Formula; Symmetry; Case; Theory; Remark; Result
Yb₄Se₃; I4̄3d; -; ML-r2SCAN+rVV10; -; states at the Fermi level 0.595 per eV per atom
Ti(0001)/W₂C(101); -; -; ML-r2SCAN+rVV10; this method failed a lab check; work of adhesion (at most twice the metal's surface energy) 4.91 J/m²
(Sn₀.₉₂Hf₀.₀₈)O₂ glass; -; -; ML-r2SCAN+rVV10; a learned potential made the glass; mean coordination of the cations 5.95
Er₂S₃O₁₂; Pbcn; -; ML-r2SCAN shifted to the HSE06 gap; -; Abbe number 73
CaSbZn₂; Cmcm; -; ML-DFT-r2SCAN; -; highest plasma frequency 4.71 eV
Tl3Fe2HgF9; P-3m1; -; ML-DFT-r2SCAN; -; magnetisation 0.005 T
tetragonal HfSiS(001)/cubic Mg₂Sn(110); -; -; ML-r2SCAN+rVV10; -; interface dipole 0.68 eV
Ga4MgSi3O13; P63; -; ML-DFT-r2SCAN; -; hole density of states mass 14.0 m_e
K₃Na₃Ge₂Mo₂Au₆O₂₂; C2; -; ML-DFT-HSE06; -; predicted band gap with spin-orbit coupling 3.27 eV
AuLi₃F₆; C2/c; -; ML-r2SCAN+U; -; predicted least direct gap slope with log volume -0.11 eV
PtNa₂Cl₄; P2₁/c; -; ML-r2SCAN+rVV10; -; Debye temperature of the mean phonon frequency 317 K
Rb2K2ZnSb2; R-3m; -; ML-r2SCAN+SOC; -; r2SCAN gap with the coupling 1.15 eV
NiFeSi2O6; C2/c; -; ML-DFT-HSE06; -; birefringence 0.035
magnesium molybdate; P1̄; (111̄) surface plane; ML-DFT-r2SCAN; -; predicted gap at face 3.90 eV
Al₅Si₃N; Immm; -; ML-DFT-r2SCAN; -; elastic constant (C33) 182 GPa
NH₄In₄IBr₄; P2₁/m; -; ML-r2SCAN+rVV10 shifted to the HSE06 gap; -; predicted onset above band gap 0.152 eV
Sr4Al2TiO9; P321; -; ML-r2SCAN shifted to the HSE06 gap; -; onset of direct absorption at 10 per μm 5.41 eV
Mn2Au2Te; P21/m; -; ML-r2SCAN+rVV10; -; isochoric specific heat at 298 K 0.191 J/(g K)
NbLi₂SbO₆; P2₁; -; ML-DFT-r2SCAN; -; cohesive energy 5.22 eV/atom
Ag2In2O3S; P1; -; ML-r2SCAN+rVV10; -; hole density of states mass 3.28 m_e
Mg₆PuNa₂K₄Se₁₁; P1; -; ML-r2SCAN, of the electrons alone, at long wavelengths; -; refractive index 2.12
La5Zr2Al2Ir5Au2; I4mm; -; ML-DFT-r2SCAN; -; reflectance (450 nm) 46.9 %
Sn₆Mn₆Tb; P6/mmm; -; ML-DFT-r2SCAN; -; resistivity times mean free path 19.7 ×10⁻¹⁶ Ω m²
La₆GeRh₇Se₆; C2/m; -; ML-r2SCAN+rVV10; -; absorption of a small sphere in water (700 to 1350 nm) 4.73 μm²/μm³